# Approximate values from a learned model for known or invented materials

When Cu2MnSnSeS3 (P1) is calculated with ML-HSE06 with spin-orbit coupling where it matters, averaged at 300 K, over all directions, the direction-averaged hole mass from HSE06 is 1.14 mₑ. We ran ML-r2SCAN meta-GGA on Tb2HTe2F (P-6m2) and found that its hole effective mass m_h* is 0.47 mₑ. We ran ML-r2SCAN+rVV10 on CdCo3S4 (P-43m) and found that its hole effective mass m_h* is 2.49 mₑ. When La3Sc2CoO9 (P-3m1) is calculated with ML-r2SCAN+U, the hole effective mass m_h* is 5.1 mₑ. We ran ML-r2SCAN meta-GGA on Ca2ScTlO5 (Ima2) and found that its hole effective mass m_h* is 1.14 mₑ. When Sr4Zr3TiO12 (Cm) is calculated with ML-r2SCAN meta-GGA, the hole effective mass m_h* is 2.83 mₑ. When SrNi4O8 (C2/m) is calculated with ML-r2SCAN meta-GGA, the hole effective mass m_h* is 2.69 mₑ. We ran ML-r2SCAN+U on Mg6InCr(BO3)6 (R-3) and found that its hole effective mass m_h* is 12.8 mₑ. When Lu2Si3Ge3PbSe16 (P-1) is calculated with ML-r2SCAN+rVV10, the hole effective mass m_h* is 2.64 mₑ. When CsCuSe4 (P212121) is calculated with ML-r2SCAN meta-GGA, the hole effective mass m_h* is 3.7 mₑ. We ran ML-r2SCAN meta-GGA on Li8OBr3I3 (R-3m) and found that its hole effective mass m_h* is 1.78 mₑ. We ran ML-r2SCAN meta-GGA on TlPdGaF6 (P312) and found that its hole effective mass m_h* is 6.6 mₑ.